Surrogate-model predictions

compound & theory & remark & work of separation per unit area [J m-2] \\
\hline
orthorhombic FeB(001)/hexagonal VB$_2$(10$\bar{1}$2) interface & ML-predicted r2SCAN+rVV10 & - & 3.84 \\
orthorhombic Co$_2$Si(001)/trigonal HfSe$_2$(0001) interface & ML-predicted r2SCAN+rVV10 & this method failed a lab check: work of separation & 0.81 \\